Sr2Au4Al3Sn (P-4m2) by ML-r2SCAN meta-GGA → L* (CIELAB colour) 85.9
CuAgCoS4 (#74) by ML-r2SCAN meta-GGA → L* (CIELAB colour) 68.4
SeCuAg (#129) by ML-r2SCAN meta-GGA → L* (CIELAB colour) 64.4
Te2PdB4 (#139) by ML-r2SCAN meta-GGA → L* (CIELAB colour) 70.6
LaCuNiAs2Ru3 (#21) by ML-r2SCAN meta-GGA → L* (CIELAB colour) 77.3
Au2PtGa8 (#65) by ML-r2SCAN meta-GGA → L* (CIELAB colour) 86.9
NbRhAg4 (#216) by ML-r2SCAN meta-GGA → L* (CIELAB colour) 82.0
Sc2Co5GaB2 (#127) by ML-r2SCAN meta-GGA → L* (CIELAB colour) 76.0
SiSbPt2 (#225) by ML-r2SCAN meta-GGA → L* (CIELAB colour) 85.5
TiCo3Cd9 (#12) by ML-r2SCAN meta-GGA → L* (CIELAB colour) 80.7
V2RhAu (#123) by ML-r2SCAN meta-GGA → L* (CIELAB colour) 82.4
Zr3V (#63) by ML-r2SCAN meta-GGA → L* (CIELAB colour) 80.1
La2Pt2Ag3 (#12) by ML-r2SCAN meta-GGA → L* (CIELAB colour) 73.5
Ba3Mn3NbAg6Sn3 (C2) by ML-r2SCAN meta-GGA → L* (CIELAB colour) 76.5
NiRh2Sb3 (P63/mcm) by ML-r2SCAN meta-GGA → L* (CIELAB colour) 77.2
YMn2Ga2 (#139) by ML-r2SCAN meta-GGA → L* (CIELAB colour) 74.8
Sc4IrAu2 (R-3m) by ML-r2SCAN meta-GGA → L* (CIELAB colour) 72.0
Ge5Te3 (P-3m1) by ML-r2SCAN meta-GGA → L* (CIELAB colour) 85.5
Mg4Al5Sn (P4/mmm) by ML-r2SCAN meta-GGA → L* (CIELAB colour) 94.0
Ca3GaC (P-31m) by ML-r2SCAN meta-GGA → L* (CIELAB colour) 71.4
BaLa2Rh (#160) by ML-r2SCAN meta-GGA → L* (CIELAB colour) 74.4
Ti2NbSi2 (P4/mbm) by ML-r2SCAN meta-GGA → L* (CIELAB colour) 75.5
Sc2Co5Te (P4mm) by ML-r2SCAN meta-GGA → L* (CIELAB colour) 78.0
FeCoRhAu (#216) by ML-r2SCAN meta-GGA → L* (CIELAB colour) 83.6
Zn16Pd3 (#68) by ML-r2SCAN meta-GGA → L* (CIELAB colour) 87.3
Mn6Te2Rh9Se3 (Pm-3m) by ML-r2SCAN meta-GGA → L* (CIELAB colour) 75.5
ZnGa6Ge (P4/mmm) by ML-r2SCAN meta-GGA → L* (CIELAB colour) 96.9
Mn2Ru3Al (#65) by ML-r2SCAN meta-GGA → L* (CIELAB colour) 78.7
Y4MgGaCu8 (#174) by ML-r2SCAN meta-GGA → L* (CIELAB colour) 80.1
La3Zn7Ag4 (#12) by ML-r2SCAN meta-GGA → L* (CIELAB colour) 84.3
La3Ge2Ag3In (#38) by ML-r2SCAN meta-GGA → L* (CIELAB colour) 76.9
Ca3AuIn2 (P4/mmm) by ML-r2SCAN meta-GGA → L* (CIELAB colour) 81.3